Machine-learning estimates, not calculations

According to ML-predicted r²SCAN+rVV10, Ta4AlC3(0001) [P6_3/mmc] on a Ge2ON2(110) [Cmc2_1] substrate (remark: this method failed a lab check: work of separation) has a work of separation W_sep of 2.98 J/m^2.